Machine-learning estimates, not calculations

{"formula": "Si", "case": "substitutional Na dopant paired with a substitutional Se dopant", "xc": "ML-estimated DFT-HSE06", "remark": "shallow levels aren't counted", "acceptor ionization energy (0/-1) [eV]": 1.05}
{"formula": "monoclinic HfO2", "case": "Hf-site vacancy paired with interstitial O", "xc": "ML-estimated DFT-HSE06", "remark": "shallow levels aren't counted", "(-2/-4) CTL above the VBM [eV]": 2.47}
{"formula": "4H-SiC", "case": "Be interstitial defect paired with an O interstitial defect", "xc": "ML-DFT-HSE06", "remark": "shallow levels aren't counted", "(0/-2) CTL above the VBM [eV]": 3.11}
{"formula": "Al1 N1", "case": "Te incorporated on the N sublattice paired with Te incorporated on the N sublattice", "xc": "ML-predicted DFT-HSE06", "remark": "shallow levels aren't counted", "(+3/+2) CTL above the VBM [eV]": 0.41}
{"formula": "sapphire (Al2O3)", "case": "Ag incorporated on the Al sublattice paired with interstitial O", "xc": "ML-DFT-HSE06", "remark": "shallow levels aren't counted", "(-1/-2) CTL above the VBM [eV]": 2.57}
{"formula": "bixbyite In2O3", "sg": "Ia-3", "case": "Ca on In's site next to Cd on In's site", "xc": "surrogate DFT-HSE06", "remark": "shallow levels aren't counted", "(-1/-2) CTL above the VBM [eV]": 1.41}
{"formula": "Ga1 N1", "case": "Lu incorporated on the Ga sublattice paired with Ta incorporated on the Ga sublattice", "xc": "ML-estimated DFT-HSE06", "remark": "shallow levels aren't counted", "(+2/+1) CTL above the VBM [eV]": 2.45}
{"formula": "monoclinic ZrO2", "case": "Si incorporated on the Zr sublattice paired with a N interstitial defect", "xc": "ML-predicted DFT-HSE06", "remark": "shallow levels aren't counted", "(+3/+2) CTL above the VBM [eV]": 1.53}
{"formula": "ordered Hf0.5Zr0.5O2", "sg": "#7", "case": "Li incorporated on the Hf sublattice paired with Ti incorporated on the Hf sublattice, ordered alloy", "xc": "ML-estimated DFT-HSE06", "remark": "shallow levels aren't counted", "(-1/-3) CTL above the VBM [eV]": 1.62}
{"formula": "rutile GeO2", "case": "As incorporated on the O sublattice paired with Ta incorporated on the Ge sublattice", "xc": "ML-predicted DFT-HSE06", "remark": "shallow levels aren't counted", "(+6/+4) CTL above the VBM [eV]": 0.59}
{"formula": "monoclinic Ga2O3", "case": "Ag incorporated on the Ga sublattice paired with interstitial O", "xc": "surrogate DFT-HSE06", "remark": "shallow levels aren't counted", "(+2/+1) CTL above the VBM [eV]": 0.5}
{"formula": "cubic Sc2O3", "sg": "Ia-3", "case": "Sn on Sc's site next to a vacancy of O", "xc": "surrogate DFT-HSE06", "remark": "shallow levels aren't counted", "(+3/+1) CTL above the VBM [eV]": 2.93}